Estimated by a model fitted to DFT

| formula | method | remark | work of separation [J/m²] |
|---|---|---|---|
| tetragonal Mo2B(001)/cubic YIr2(100) | estimated r2SCAN+rVV10 | - | 4.81 |
| cubic RbBr(100)/orthorhombic BaCl2(100) | estimated r2SCAN+rVV10 | - | 0.32 |
| tetragonal CuAu(001)/cubic PdAs2(111) | estimated r2SCAN+rVV10 | - | 2.66 |
| tetragonal CuAu(101)/trigonal Li2ZrF6(10-10) | estimated r2SCAN+rVV10 | this method failed a lab check: work of separation | 0.35 |
| tetragonal FeNi(001)/cubic ZrRh3(111) | estimated r2SCAN+rVV10 | - | 4.35 |
| hexagonal NiAs(10-10)/trigonal SiO2(10-10) | estimated r2SCAN+rVV10 | this method failed a lab check: work of separation | 1.51 |
| rhombohedral RbHoS2(0001)/tetragonal K2HgO2(110) | estimated r2SCAN+rVV10 | - | 0.25 |
| tetragonal BaTiO3(100)/tetragonal LaOF(100) | estimated r2SCAN+rVV10 | - | 2.04 |
| tetragonal CaZnF4(101)/tetragonal ZnGeP2(101) | estimated r2SCAN+rVV10 | - | 0.88 |
| hexagonal Ti(10-10)/monoclinic NbAs2(20-1) | estimated r2SCAN+rVV10 | - | 3.75 |
| cubic DyH2(111)/rhombohedral BaTiF6(11-20) | estimated r2SCAN+rVV10 | this method failed a lab check: work of separation | 1.04 |
| Pnma Cr3C(001) on P-31c Ti6O(10-10) | estimated r2SCAN+rVV10 | - | 5.4 |
| tetragonal NbAs(001)/tetragonal Mo3B2(201) | estimated r2SCAN+rVV10 | - | 4.71 |
| P-3m1 AgScSe2(0001) on R-3m Sr2NBr(0001) | estimated r2SCAN+rVV10 | - | 0.46 |
| monoclinic YNbO4(010)/orthorhombic BaB2Se6(001) | estimated r2SCAN+rVV10 | - | 0.32 |
| trigonal Se(10-10)/rhombohedral RbTmS2(10-11) | estimated r2SCAN+rVV10 | - | 0.37 |
| cubic TaC(100)/cubic TiTc(111) | estimated r2SCAN+rVV10 | - | 3.6 |
| cubic LaNi2(110)/cubic ScB12(110) | estimated r2SCAN+rVV10 | - | 4.23 |
| hexagonal WN(0001)/orthorhombic IrSi(101) | estimated r2SCAN+rVV10 | - | 5.09 |
| cubic TaIr3(110)/tetragonal NbAs(103) | estimated r2SCAN+rVV10 | - | 3.77 |
| RuAl(110)/tungsten carbide-structured MoC(10−11) interface | estimated r2SCAN+rVV10 | this method has passed no lab check, and failed one on pairs that react | 3.95 |
| cubic Fe(110)/hexagonal Ta2GaC(0001) | estimated r2SCAN+rVV10 | - | 5.31 |
| rhombohedral Ni3Se2(01-12)/orthorhombic W2C(101) | estimated r2SCAN+rVV10 | - | 2.97 |
| Sr(111) on ZrSiO4(101) (zircon structure) | estimated r2SCAN+rVV10 | this method failed a lab check: a work of adhesion's change between two substrates | 1.4 |
| orthorhombic CoGe2(111)/tetragonal Pt2Si(112) | estimated r2SCAN+rVV10 | - | 2.55 |
| cubic MgAu(100)/cubic Rb2Te(111) | estimated r2SCAN+rVV10 | this method failed a lab check: work of separation | 0.5 |
| P21/m In6S7(100) on F-43m GaAs(110) | estimated r2SCAN+rVV10 | - | 0.9 |
| orthorhombic LaLuO3(111)/rhombohedral RbTbSe2(10-14) | estimated r2SCAN+rVV10 | - | 0.98 |
| cubic V(100)/hexagonal TaB2(0001) | estimated r2SCAN+rVV10 | - | 6.05 |
| Pnma SrH2(100) on Pca21 ZrO2(110) | estimated r2SCAN+rVV10 | - | 1.73 |
| W(111) [Pm-3n]/cubic Co2MnSi(111) | estimated r2SCAN+rVV10 | - | 6.25 |
| orthorhombic ScGe(010)/tetragonal MgF2(110) | estimated r2SCAN+rVV10 | this method failed a lab check: work of separation | 0.58 |